Machine-learning estimates, not calculations

1. Fm-3m Ag(110) on P3121 IrGe4(10-11): ML-estimated r2SCAN+rVV10 W_sep 1.66 J m⁻²
2. Fd-3m NdMg2(111) on P-3m1 Sc2C(0001): ML-estimated r2SCAN+rVV10 W_sep 1.98 J m⁻²